Estimated by a model fitted to DFT

Calculations on C on Hf's site next to In on Hf's site in monoclinic HfO2 (P21/c) with estimated HSE06 (remark: shallow levels aren't counted) yield a (+1/0) thermodynamic transition level above the valence band edge of 0.78 eV. With ML-HSE06, we obtain for a Zn–P defect pair (Zn$_{\mathrm{C}}$–P$_{\mathrm{C}}$) in 4H-silicon carbide a pairing energy (positive = bound) for P$_{\mathrm{C}}^{+1}$ + Zn$_{\mathrm{C}}^{-1}$ -> (P$_{\mathrm{C}}$-Zn$_{\mathrm{C}}$)$^{0}$ of 0.51 eV.